Machine-learning estimates, not calculations

Compound	Theory	Remark	Result
Co2MnSi(111) with a CuAu(110) overlayer	ML-estimated r2SCAN+rVV10	-	ideal work of separation (W_sep) 3.3 J m-2
RbAu(110) with a TaIr3(100) overlayer	ML-estimated r2SCAN+rVV10	this method failed a lab check: work of separation	ideal work of separation (W_sep) 1.8 J m-2
Pnma GeS(001) on P3221 SiO2(10-10)	ML-estimated r2SCAN+rVV10	-	ideal work of separation (W_sep) 1.6 J m-2
Rh(001) on C(001) (diamond structure)	ML-estimated r2SCAN+rVV10	this method failed its lab check	separation work 4 J m-2
TiPtGe(110) with a PbZrO3(100) overlayer	ML-estimated r2SCAN+rVV10	-	ideal work of separation (W_sep) 1.5 J m-2
InGaZnO4(11-20) with a MoP2(111) overlayer	ML-estimated r2SCAN+rVV10	this method failed a lab check: work of separation	ideal work of separation (W_sep) 1.3 J m-2
orthorhombic BaTiO3(010) with a Cd(10-10) overlayer	ML-estimated r2SCAN+rVV10	this method failed a lab check: work of separation	ideal work of separation (W_sep) 0.7 J m-2
Pbcn MgTe2O5(110) on Fddd Sc2Te3(001)	ML-estimated r2SCAN+rVV10	-	ideal work of separation (W_sep) 0.7 J m-2
Fm-3m Au(111) on F-43m ScPtSb(110)	ML-estimated r2SCAN+rVV10	this method failed a lab check: work of separation	ideal work of separation (W_sep) 2.1 J m-2
Ru(0001)/rock salt-structured ZrN(110) interface	ML-estimated r2SCAN+rVV10	this method has passed no lab check, and failed one on pairs that react	separation work 3.9 J m-2
CaNb2O6(100) with a LaB6(111) overlayer	ML-estimated r2SCAN+rVV10	this method failed a lab check: work of separation	ideal work of separation (W_sep) 0.9 J m-2
Ce(001)/Mg-terminated cubic perovskite-structured KMgF3(001) interface	ML-estimated r2SCAN+rVV10	this method failed a lab check: a work of adhesion's change between two substrates	separation work 0.7 J m-2
SrMg(111) with a WSi2(001) overlayer	ML-estimated r2SCAN+rVV10	-	ideal work of separation (W_sep) 2.4 J m-2
SiC(110) [F-43m] with a SrNb2O6(010) overlayer	ML-estimated r2SCAN+rVV10	-	ideal work of separation (W_sep) 1.9 J m-2
Pt3Te4(0001) with a Cu3Al(021) overlayer	ML-estimated r2SCAN+rVV10	-	ideal work of separation (W_sep) 1.1 J m-2
Zr2Si(101) with a ScSi(010) overlayer	ML-estimated r2SCAN+rVV10	-	ideal work of separation (W_sep) 2.3 J m-2
Sb(0001)/Mg-terminated cubic perovskite-structured KMgF3(001) interface	ML-estimated r2SCAN+rVV10	this method failed a lab check: a work of adhesion's change between two substrates	separation work 0.2 J m-2
I4/mmm WSi2(001) on Pnma SrCO3(101)	ML-estimated r2SCAN+rVV10	this method failed a lab check: work of separation	ideal work of separation (W_sep) 0.6 J m-2
Ti(0001)/CrB-structured YSi(010) interface	ML-estimated r2SCAN+rVV10	this method has passed no lab check, and failed one on pairs that react	separation work 2.5 J m-2
YCo5(10-10) with a Co2B(101) overlayer	ML-estimated r2SCAN+rVV10	-	ideal work of separation (W_sep) 3.8 J m-2
Sn(100)/rock salt-structured NaF(110) interface	ML-estimated r2SCAN+rVV10	this method failed a lab check: a work of adhesion's change between two substrates	separation work 0.4 J m-2
HoRh(110) with a ZrTe(10-11) overlayer	ML-estimated r2SCAN+rVV10	-	ideal work of separation (W_sep) 2.4 J m-2
P42/nmc HfO2(101) on Fm-3m PrN(100)	ML-estimated r2SCAN+rVV10	-	ideal work of separation (W_sep) 1 J m-2
Ru(0001) on LaScO3(001) (orthorhombic perovskite structure)	ML-estimated r2SCAN+rVV10	this method failed a lab check: a work of adhesion's change between two substrates	separation work 1.8 J m-2